Surrogate-model predictions

We ran ML-estimated r²SCAN+rVV10 on Fm-3m TaN(100) on I4/mcm W2B(001) and found that its work of separation is 4.17 J/m².
When PrH2(111) (Fm-3m) on a W(110) (Im-3m) substrate is calculated with ML-estimated r²SCAN+rVV10, the work of separation is 2.74 J/m².
When the Ni(001)–Nb-ended NbB2(0001) interface is calculated with ML-estimated r²SCAN+rVV10 (remark: this method has passed no lab check, and failed one on pairs that react), the work of separation is 5.38 J/m².
When Te4O9(0001) (R-3) on a WS2(0001) (P63/mmc) substrate is calculated with ML-estimated r²SCAN+rVV10, the work of separation is 0.26 J/m².
We ran ML-estimated r²SCAN+rVV10 on Ag3Sn(100) (Pmmn) on a Ta5B6(010) (Cmmm) substrate and found that its work of separation is 2.64 J/m².
When the TiAl(101)–ThO2(110) interface is calculated with ML-estimated r²SCAN+rVV10 (remark: this method failed a lab check: a work of adhesion's change between two substrates), the work of separation is 1.35 J/m².
When V(100) (Im-3m) on a ZnGeP2(110) (I-42d) substrate is calculated with ML-estimated r²SCAN+rVV10 (remark: this method failed a lab check: work of separation), the work of separation is 3.71 J/m².
We ran ML-estimated r²SCAN+rVV10 on Pnma ZrPtGe(001) on Fm-3m HfC(100) and found that its work of separation is 2.41 J/m².
When Cmcm CaTi2O4(021) on P42/mnm MgF2(101) is calculated with ML-estimated r²SCAN+rVV10 (remark: this method failed a lab check: work of separation), the work of separation is 1.07 J/m².
We ran ML-estimated r²SCAN+rVV10 on NbN(10-12) (P-6m2) on a Mo2N(100) (I41/amd) substrate and found that its work of separation is 4.05 J/m².
When CuMnAs(001) (P4/nmm) on a CdS(100) (F-43m) substrate is calculated with ML-estimated r²SCAN+rVV10 (remark: this method failed a lab check: work of separation), the work of separation is 1.8 J/m².
When InSe(0001) (P-6m2) on a SrZnO2(001) (Pnma) substrate is calculated with ML-estimated r²SCAN+rVV10, the work of separation is 0.45 J/m².